ML-HSE06 predicts that CoY7Si8O28 (space group P1) has an estimated band-gap energy of 3.11 eV.

ML-r2SCAN+rVV10 predicts that the (110) surface plane of Hg2PoTe (space group Cmmm) has a work function φ of 4.84 eV.

ML-r2SCAN+rVV10 predicts that NaBiMgBr6 (space group P-31c) has a hole effective mass m_p* of 3.8 m₀.

ML-r2SCAN predicts that the interface between TiZn3 and silicon(111) has an interface energy E_int of 0.55 J m-2.

ML-HSE06 predicts that Sr3Mn3Nb4Ni3As8 (space group I-4m2) has an estimated band-gap energy of 0.00 eV.

ML-r2SCAN+U predicts that BaMgCr(PO4)2 (space group P-1) (remark: without LO-TO splitting) has a highest Γ-point phonon frequency of 1147 cm-1.

ML-HSE06 predicts that a substitutional potassium impurity at the barium site (K_Ba) in Ba3(BO3)P (space group P6_3/mmc) (remark: further charges may be stable) has a (0/1-) defect level above the top of the valence band of 0.10 eV.

ML-r2SCAN+rVV10 predicts that zirconium disulfide monolayer contacted by Td-WTe2 has a rigid work of separation of 0.27 J m-2.

ML-r2SCAN+rVV10 with HSE06 band edges predicts that a CrB-type tantalum monoboride (010)/cuprite cuprous oxide (111) Schottky contact (remark: this method failed a lab check) has an electron Schottky barrier of 0.77 eV.

ML-r2SCAN+rVV10 predicts that amorphous Sn29Al28In25Sc18 oxide (remark: a learned potential made the glass) has an energy of formation from the elements of -2.49 eV per atom.

ML-r2SCAN and r2SCAN+rVV10 predicts that C16H12FNO5S (space group P-1) has an ε(0) of 3.99.

ML-r2SCAN predicts that the (10-10) surface of Ti2AsS (space group P63/mmc) has a surface formation energy of 1.10 J m-2.

an ML model of a dielectric-dependent hybrid + spin-orbit coupling gives PbTiO3/Y0.5Bi0.5Al0.25Sc0.75O3 on SrTiO3(001) (remark: this method failed a lab check) a conduction-band offset (Y0.5Bi0.5Al0.25Sc0.75O3 minus PbTiO3) of 1.61 eV.

ML-r2SCAN+rVV10 with HSE06 band edges predicts that Fd-3m ZnAl2O4(100) on F-43m InP(110) has a valence-band offset (ZnAl2O4 minus InP) of -2.85 eV.

ML-r2SCAN+rVV10 gives Cr3P4 (space group I-4m2) a formation energy from the elements of -0.34 eV per atom.

ML-r2SCAN+rVV10 with HSE06 band edges predicts that molybdenum diselenide monolayer contacted by vanadium disulfide (remark: this method failed a lab check) has an electron Schottky barrier of 1.51 eV.